1. CaBi2HfO6 in C2/c, no. 15, interstitial bismuth (Bi_i) diffusion, ion charge: 2, path: the easiest: ML-HSE06 on a learned potential's paths diffusion barrier 0.6 eV
2. Ra2AcNbO6 in C2/m, no. 12, interstitial niobium (Nb_i) diffusion, ion charge: 2, path: the easiest: ML-r2SCAN on a learned potential's paths diffusion barrier 1.3 eV
3. LiMn7Se8 in Fm-3m, no. 225, interstitial selenium (Se_i) diffusion, path: the easiest: ML-r2SCAN+rVV10 on a learned potential's paths diffusion barrier 0.3 eV
4. Li4Pr2BeSiO8 in P-42m, no. 111, vacancy-mediated praseodymium self-diffusion, ion charge: 3, path: the easiest: ML-HSE06 on a learned potential's paths diffusion barrier 2.9 eV
5. Mg6Sn5 in C2/c, Mg migration by the interstitial mechanism, path: the easiest: ML-r2SCAN on a learned potential's paths diffusion barrier 0.2 eV
6. Ra2SnO4 in I4/mmm, no. 139, vacancy-mediated radium self-diffusion, ion charge: 2, path: the easiest: ML-HSE06 on a learned potential's paths diffusion barrier 1.7 eV
7. Li2B2Se5 in C2/c, no. 15, vacancy-mediated boron self-diffusion, ion charge: 3, path: the easiest: ML-r2SCAN on a learned potential's paths diffusion barrier 1.1 eV
8. Tl2NiTiO6 in C2/m, O migration by the vacancy mechanism, charge: -2, path: the easiest: ML-r2SCAN+U on a learned potential's paths diffusion barrier 0.7 eV
9. ordered W0.5Mo0.5Rh2 in C2/m, no. 12, vacancy-mediated tungsten self-diffusion, path: the easiest: ML-r2SCAN on a learned potential's paths diffusion barrier 2.3 eV
10. Ti2B2O7 in C2/m, no. 12, vacancy-mediated oxygen self-diffusion, ion charge: -2, path: the easiest: ML-HSE06 on a learned potential's paths diffusion barrier 0.9 eV
11. Ti3FeB7 in Cmcm, no. 63, vacancy-mediated titanium self-diffusion, path: the easiest: ML-r2SCAN on a learned potential's paths diffusion barrier 3.6 eV
12. CaMn2Al2SiC in R3m, no. 160, vacancy-mediated aluminum self-diffusion, path: the easiest: ML-r2SCAN on a learned potential's paths diffusion barrier 0.9 eV
13. Ca3Ni2Ga2 in Pbcm, no. 57, vacancy-mediated nickel self-diffusion, path: the easiest: ML-r2SCAN on a learned potential's paths diffusion barrier 1.2 eV
14. Gd3As5O12 in I-43m, no. 217, vacancy-mediated oxygen self-diffusion, ion charge: 2, path: the easiest: ML-r2SCAN on a learned potential's paths diffusion barrier 0.5 eV
15. Tl2MoSe4 in Pnma, Se migration by the vacancy mechanism, charge: -2, path: the easiest: ML-r2SCAN on a learned potential's paths diffusion barrier 0.6 eV
16. V2GaSn5O14 in R-3m, no. 166, vacancy-mediated tin self-diffusion, ion charge: 1, path: the easiest: ML-HSE06 on a learned potential's paths diffusion barrier 1.7 eV